Machine-learning estimates, not calculations

ML-predicted hybrid DFT (HSE06) gives diffusion of C-site N via C vacancies in SiC (F4̄3m) (3C, 1- charge state) a migration barrier of 3.86 eV.